| Crystal | Functional | Remark | Energy per unit area required to separate the layers [J m⁻²] |
|---|---|---|---|
| bilayer BaCNSeCl(H2O) | ML-r2SCAN+rVV10 | this method failed a lab check | 0.518 |
| bilayer CoS | ML-r2SCAN+rVV10 | this method failed a lab check | 0.412 |
| bilayer Ag2WSe4 | ML-r2SCAN+rVV10 | this method failed a lab check | 0.275 |
| 2L-ScHCl | ML-r2SCAN+rVV10 | this method failed a lab check | 0.232 |